ML estimates (not calculations)

formula; symmetry; system; theory; remark; result
XeIF₇(112) on top of BaO₂(001); -; -; ML-r²SCAN+rVV10 with HSE06 band edges; -; VBO (XeIF₇ relative to BaO₂) -3.0 eV
C14H11Cl3O5; P-1; -; ML-r²SCAN+rVV10; -; enthalpy of formation -0.3 eV per atom
non-crystalline GeAs₉; -; -; ML-r²SCAN+D3; a learned potential made the glass; formation energy per atom (ΔEf) 0.0 eV per atom
PtAl₃ (112); I4/mmm; -; an ML model of the study of adsorption in HSE06+D4 (starting from r²SCAN's structures); -; H adsorption energy (HSE06+D4) -0.4 eV
BaMg₁₀Au₂; Fmmm; -; ML-r²SCAN; -; estimated VBM–CBM gap 0.0 eV
MgZr₂O₂(PO₄)₂; P2₁/c; -; ML-r²SCAN0; -; total (electronic + ionic) dielectric constant 9
Mg₅Ga₆MnSe₉S₆; P31m; -; ML-HSE06+D3; -; enthalpy of formation -1.0 eV per atom
Na2LiCO2; Pnnm; -; ML-r²SCAN+rVV10; -; estimated VBM–CBM gap 1.3 eV
yttrium sulfide fluoride; P4/nmm; Zr on the Y site; ML-r²SCAN with HSE06 band edges; further charges may be stable; donor level (+/0) above Ev 2.1 eV
In0.6875Al0.0625Ga0.25P/Al0.5625Ga0.4375As on GaAs(110); -; -; ML-HSE06+SOC; this method failed a lab check; VBO (In₀.₆₈₇₅Al₀.₀₆₂₅Ga₀.₂₅P relative to Al₀.₅₆₂₅Ga₀.₄₃₇₅As) -0.1 eV
a-ZrO₂ covered by crystalline Ta₃AlC₄, with 7 O/nm² at the interface; -; -; ML-r²SCAN; "a learned potential made the glass; this method failed a lab check"; effective workfunction Φ_eff 3.8 eV
YPSe₃; C2/m; -; ML-r²SCAN+rVV10; -; mh* 1.2 m0
Pt(110) contact to ML BiOBr; -; -; ML-r²SCAN+rVV10 with HSE06 band edges; this method failed a lab check; n-type SBH -0.2 eV
ScRhIr₂B; P4/mmm; -; ML-r²SCAN; -; bulk modulus B 243 GPa
GaN with an a-Ta₀.₇Sn₀.₃Se₂.₃₅ overlayer; -; -; ML-r²SCAN with hybrid band edges; "a learned potential made the glass; this method failed a lab check"; electron barrier height 0.7 eV
N in the Cu matrix (T = 900 K); -; -; ML-r²SCAN; -; grain boundary segregation free energy -0.6 eV